ML estimates for materials that may not exist (not first-principles results)

formula & space group & system & functional & tensile surface stress averaged over directions [N/m] \\
\hline
cubic SiGeF6 & Fm-3m, cubic & (100) facet & ML-r2SCAN meta-GGA & 0.77 \\
cubic GaPt3 & Pm-3m, cubic & (100) facet & ML-r2SCAN meta-GGA & 1.82 \\
monoclinic HfTaO4 & P2/c, monoclinic & (010) facet & ML-r²SCAN+U & 2.20 \\
tetragonal Ti5CoTe2S8 & I-42m, tetragonal & (111) facet & ML-r²SCAN+rVV10 & 0.22 \\
hexagonal BaNaP & P63/mmc, hexagonal & (10-11) facet & ML-r²SCAN+rVV10 & 0.43 \\
Li3CuO2 & R-3m & (01-111) surface & ML-r2SCAN meta-GGA & 0.67 \\
ZrC & Fm-3m & (111) surface & ML-r2SCAN meta-GGA & -1.37 \\
orthorhombic Sc4Nb13Zn6Sn2Pt3 & Fmmm, orthorhombic & (010) facet & ML-r2SCAN meta-GGA & 1.52 \\
rhombohedral Ag6ZrF12 & R-3, rhombohedral & (0001) facet & ML-r2SCAN meta-GGA & 0.39 \\
Co2Zn & I4/mmm & (103) surface & ML-r2SCAN meta-GGA & 2.31 \\
cubic scandium hexaboride & Pm-3m, cubic & (111) facet & ML-r2SCAN meta-GGA & 1.56 \\
hexagonal BaZnSn & P63/mmc, hexagonal & (10-11) facet & ML-r2SCAN meta-GGA & 0.21 \\